In place of calculations or measurements, all entries below give a machine-learned model's estimate of what the named method would yield. Some random noise has been added.

The ML-estimated r²SCAN+rVV10 result for the relaxed work of separation of In (101) in contact with Ta2O5 (111) across an interface containing a sheet density of 3.0e14 Zr atoms per cm² (remark: this method failed a lab check: a work of adhesion's change between two substrates) is about 1.19 J/m².
Density functional theory with ML-estimated r²SCAN+rVV10 puts the separation energy per unit area (after relaxation, impurity kept on the side that minimizes the energy) for the Cr (110)/NbB (111) interface with 4.9e14 atoms/cm² of S (remark: this method has passed no lab check, and failed one on pairs that react) at about 2.0 J/m².
The table lists the ML-estimated r²SCAN+rVV10 relaxed separation work for K (110) in contact with B-terminated Ta2B (001) across an interface containing O at 8.2 atoms per nm² (remark: this method has passed no lab check, and failed one on pairs that react) as 1.6 J/m².
Note on the interface between Ru (0001) and LiAlO2 (100) containing Cl at 0.13 monolayer coverage (remark: not checked against measurements): relaxed adhesion energy (work per area to split the interface, minimized over which surface keeps the impurity) with ML-estimated r2SCAN is 0.24 J/m².
With exchange and correlation described by ML-estimated r2SCAN, the relaxed film-substrate work of separation for NiAl (110) bonded to TiB (210) with an amount of N equivalent to 0.57 ML in between (remark: not checked against measurements) is 1.6 J/m².
The ML-estimated r2SCAN result for the relaxed work of separation (impurity left on the energetically preferred surface) of a layer of Ta (110) on a substrate of MoSi-terminated Mo3Si (001) with 1.00 ML of Si sandwiched between them (remark: not checked against measurements) is 3.2 J/m².
With ML-estimated r²SCAN+rVV10, the interfacial work of separation for the Sb (0001)/Mo-terminated Mo3Si (001) interface after the addition of 9.5 atoms of O per square nanometre (remark: this method has passed no lab check, and failed one on pairs that react) is 0.56 J/m².
The ML-estimated r²SCAN+rVV10 result for the relaxed work of adhesion of the interface between Cu (001) and C-terminated WC (0001) containing 3.9e14 atoms/cm² of Cl (remark: this method has passed no lab check, and failed one on pairs that react) is 2.1 J/m².
